Surrogate-model predictions (not first-principles results):

With ML-DFT-r2SCAN, we obtain for CaAuSb in P63/mmc a hydrostatic bulk modulus of 51 GPa.